crystal; space group; theory; intensity reflection coefficient at 650 nm [%]
Ag3 Al4 La1 Mn1 Zn1; I4/mmm; ML-r²SCAN; 55
Ag2 Ca3 Pd4; C2/m; ML-r²SCAN; 54
Au1 P1 Pt1; Pmc2₁; ML-r²SCAN; 51
Au2 Mg1 Pb2 Sr1; Pmm2; ML-r²SCAN; 60
Be22 Mo1; Fd3̄m; ML-r²SCAN; 56
Nb12 Sn3 Ta1; Pmmm; ML-r²SCAN; 61
Y6Zr2ON; Fm-3m; ML-r²SCAN; 52
Au2 Sb1 U1; P4₂/mmc; ML-r²SCAN; 57
Ca3Mg2Au2P4; P-3m1; ML-r²SCAN; 34
Ba7 Ca1 Cu1 Li7 Sr2; Cmmm; ML-r²SCAN; 68
Co2 Pd1 Y2; Immm; ML-r²SCAN; 56
La6 Pt5 Rh1; C2/m; ML-r²SCAN; 59